Output of a DFT surrogate for real and hypothetical materials (not calculations).

Sc2Zr2C in R-3m, #166 by ML-r²SCAN → resistivity at 300 K 64 μΩ cm
NaAlF4 (010) (Cmcm) on top of ScAl3N4 (010) (Cm) [wurtzite (11-20)] by ML-r2SCAN+rVV10 (remark: this method failed a lab check) → work of separation 0.64 J/m²
Al2CaN2 (02-21) in R-3m, #166 by ML-r²SCAN → ionization potential 2.86 eV
Mn5Ge3 (10-10) (P6_3/mcm)/BiOF (001) (P4/nmm) contact by ML-r2SCAN+rVV10 with HSE06 band edges (remark: this method failed a lab check) → electron barrier 0.59 eV
Ba in Rh at 650 K by ML-r²SCAN → free energy of segregation to grain boundaries -2.16 eV
FeGeP6 in C2/m, #12 by ML-r²SCAN → formation energy -0.17 eV/atom
Sr2NI (0001) (R-3m) on top of NbAs2 (001) (C2/m) by ML-r2SCAN+rVV10 (remark: this method failed a lab check) → work of separation 0.58 J/m²
monolayer GeS on Y(10-10) by ML-r2SCAN+rVV10 → unrelaxed work of separation 5.11 J/m²
RuAl (110) coating on N-terminated TaN (11−21) (ε-TaN type) by ML-r2SCAN+rVV10 (remark: this method failed a lab check) → work of separation 3.23 J/m²
Eu2CN2Br in R-3m, #166 by ML-HSE → electronic permittivity 3.88
Ca4ZnO5 in R3m by ML-r²SCAN → mean lattice thermal conductivity with one isotope of each element at 300 K by the Boltzmann equation in r2SCAN 6.0 W/(m K)
crystalline W3HfN4 on amorphous HfSiO4 with 7 O/nm² between them by ML-r²SCAN (remark: a learned potential made the glass) → unrelaxed work of separation 2.65 J/m²
BaSr2Ca2ScAu6 in P3 by ML-r²SCAN → plasma frequency 3.39 eV
RhCrS3 in I4mm, #107 by ML-r2SCAN and r2SCAN+rVV10 → static dielectric constant 17.7
NaErO2 in C2/c, Cr on Er's site by ML-r2SCAN with HSE06 band edges (remark: further charges may be stable; 4f levels left out) → transition level above valence band (0/-1) 4.65 eV
AlMg2N2 (0001) in P-3m1, #164 by ML-RPBE → adsorption energy of H by RPBE -0.54 eV